Within an ML model of a dielectric-dependent hybrid + SOC, the Ba0.5Sr0.5Hf0.25Sn0.75O3/BaZrO3 interface, (001) orientation, at the in-plane lattice constant of KTaO3 (remark: this method failed a lab check) is found to have an electron barrier from the first layer into the second of 0.30 eV.